# Neural-network predictions for materials that may not exist

HfMo2O8 (space group P-31c), Mn on Hf's site
functional: an ML model of the study of a defect (r2SCAN+rVV10, against HSE06's band edges)
remark: further charges may be stable
formation energy of the defect with the Fermi level at mid-gap, under growth conditions that favour it: 1.2 eV

PtO₂(100) with an Ag₂ZnSnS₄(001) overlayer
functional: ML-r2SCAN+rVV10 with HSE06 band edges
valence band offset of the film with respect to the substrate: 0.7 eV

scheelite-type SrZnF₄, selenium on the fluorine site, in the growth that favours it most
functional: ML-r2SCAN with HSE06 band edges
remark: further charges may be stable
E_form (EF at midgap): 2.4 eV

LaCuO₂(01-12)/PbS(100) stack
functional: ML-r2SCAN+rVV10
remark: this method failed a lab check
work of separation (WoS): 0.7 J/m^2

amorphous As53Mo35Ti12 oxide
functional: ML-r2SCAN with HSE06's shift
remark: a learned potential made the glass; this method failed a lab check
estimated Tauc optical gap: 4.0 eV

monoclinic Sr₂₁CuH₃₅IBr₇ (space group Cc)
functional: ML-r2SCAN
static dielectric constant κ: 11

triclinic NaAlTe₂ (space group P1), magnesium on the aluminum site
functional: ML-DD-RSH-CAM
remark: further charges may be stable
ε(0/+1) − Ev: 0.5 eV

Al0.9375Ga0.0625P0.0625Sb0.9375/Al0.875Ga0.125Sb on AlSb(110)
functional: ML-HSE06+SOC
remark: this method failed a lab check
conduction band offset of the second layer with respect to the first layer: 0.0 eV

monoclinic Na₃LaY₂Se₆ (space group C2/m)
functional: ML-r2SCAN and r2SCAN+rVV10
electronic part of the relative permittivity (εel): 5.4

Ba2CaAl2As4 (space group C2/m)
functional: ML-r2SCAN and r2SCAN+rVV10
static dielectric constant κ: 17

Ac4Sb6O19 (space group I23)
functional: ML-r2SCAN
shear elastic modulus: 60 GPa

apatite-type Ba₅Mn₃O₁₂F
functional: ML-HSE06
estimated E_gap: 3.6 eV